Crystal & Space group & Case & Functional & Remark & (+/0) level relative to the valence band maximum [eV] \\
\hline
Ca$_6$ZrO$_8$ & No. 225 & F at the O position & ML-r2SCAN with HSE06 band edges & further charges may be stable & 5.25 \\
ordered In$_{0.5}$Ga$_{0.5}$N & No. 26 & H at an interstitial site & ML-HSE06 hybrid DFT & further charges may be stable & 1.58 \\
CuIn$_3$P$_2$Te$_2$ & No. 115 & Sn at the In position & ML-HSE06 hybrid DFT & further charges may be stable & 0.81 \\
AgAl$_3$O$_2$(AsO$_4$)$_2$ & No. 1 & Ag interstitial & ML-r2SCAN with HSE06 band edges & further charges may be stable & 3.19 \\
wurtzite-derived Mg$_2$PN$_3$ & - & Fe at the Mg position & ML-HSE06 hybrid DFT & further charges may be stable & 1.36 \\
Li$_6$PbF$_8$ & No. 225 & Pb interstitial & ML-HSE06 hybrid DFT & further charges may be stable & 4.12 \\
BaRh$_2$Ge$_4$S$_6$ & No. 61 & P at the S position & ML-HSE06 hybrid DFT & further charges may be stable & 0.27 \\
AlC$_4$N$_2$H$_4$Br$_3$ & No. 15 & Si at the Al position & ML-r2SCAN+rVV10 with HSE06 band edges & further charges may be stable & 2.70 \\
CdAl$_4$As$_4$S & No. 1 & S-on-As antisite & ML-r2SCAN with HSE06 band edges & further charges may be stable & 2.32 \\
AuBSe2 & Pna21 & Gd on Au's site & ML-HSE06 hybrid DFT & further charges may be stable; 4f levels left out & 1.35 \\
SrHg$_2$P$_2$ & No. 164 & Pr at the Sr position & ML-r2SCAN+rVV10 with HSE06 band edges & further charges may be stable; 4f levels left out & 0.46 \\
SrMgO$_2$ & No. 152 & Sr-on-Mg antisite & ML-DD-RSH-CAM & further charges may be stable & 1.97 \\
SrMgP$_3$O$_2$N$_5$ & No. 14 & Al at the Mg position & ML-HSE06 hybrid DFT & further charges may be stable & 4.91 \\
MgHg$_2$ZnTe$_4$ & No. 82 & Hg vacancy & ML-HSE06 hybrid DFT & further charges may be stable & 0.10 \\
BVO & No. 141 & N at the O position & ML-HSE06 hybrid DFT & further charges may be stable & 0.75 \\
thallium(I) trithiocarbonate & No. 2 & C interstitial & ML-HSE06 hybrid DFT & further charges may be stable & 0.96 \\
cubic double perovskite strontium magnesium tungstate & - & H at an interstitial site & ML-HSE06 hybrid DFT & further charges may be stable & 3.71 \\
GeO2 & C2/m & interstitial H & ML-HSE06 hybrid DFT & further charges may be stable & 4.19 \\
yttria & No. 206 & Zr at the Y position & ML-HSE06 hybrid DFT & further charges may be stable & 4.96 \\
Sr3Al2P4 & C2/c & S on P's site & ML-r2SCAN with HSE06 band edges & further charges may be stable & 1.92 \\
Sm$_{10}$Mo$_3$O$_{24}$ & No. 5 & Br at the O position & ML-r2SCAN with HSE06 band edges & further charges may be stable; 4f levels left out & 2.67 \\
Co$_2$Ge$_3$Te$_3$ & No. 148 & Nb at the Te position & ML-r2SCAN with HSE06 band edges & further charges may be stable & 0.28 \\
polar orthorhombic zirconium dioxide & - & Li at an interstitial site & ML-r2SCAN with HSE06 band edges & further charges may be stable & 4.88 \\
CsBi$_4$As$_3$Se$_9$S$_2$ & No. 5 & Se-on-As antisite & ML-r2SCAN+rVV10 with HSE06 band edges & further charges may be stable & 0.81 \\